These calculated values have been blurred a little, so none is exact.

The value we adopt for the approximate r2SCAN with HSE06 band edges φ_Bn of a TaB2 contact on AlGaN2 (000-1) (remark: this method failed its lab check) is about 1.59 eV.
Note on a ZrSiO4 (110)/SnO2 (101) heterostructure: hole barrier from ZrSiO4 into SnO2 with approximate r2SCAN+rVV10 with HSE06 band edges is about -0.01 eV.
Approximate DFT (r2SCAN) puts the energy barrier for three-dimensional migration for Sn migration by the interstitial mechanism in In2O3 (Ia-3, bixbyite, charge +4) (remark: In r2SCAN a form with the displaced host atom further from the guest, or the host further rearranged, lies up to 0.9 eV below the lowest compact form; The r2SCAN search in 320 sites also met a path whose top is at only about 1.4 eV; The lowest form's or the saddle's largest moves, in the smaller cell and then in HSE06, add up to over 0.8 Å, so HSE06's value is less sure) at 1.9 eV.
The migration energy barrier E_m parallel to the (0 0 1) plane for indium interstitial migration in BN (No. 194, hexagonal, +1 charge state), according to approximate DFT (r2SCAN), is 0.47 eV.
The approximate r2SCAN (VASP, relaxed, spin orbit: False) functional places the shift in the Schottky barrier for electrons for Sb for Ge in plane 1 (site 4, with 2 Ti, 2 Ge and 1 Si as neighbours) at a contact of amorphous Ti0.50(Si,Ge)0.50 on Si0.5Ge0.5, sample 19 at about -0.1 eV.
Based on approximate r2SCAN+rVV10 with HSE06 band edges, the hole barrier from Ga2O3 into Ba2ZnO3 for a monoclinic Ga2O3 (100)/Ba2ZnO3 (001) heterostructure is estimated at -0.9 eV.
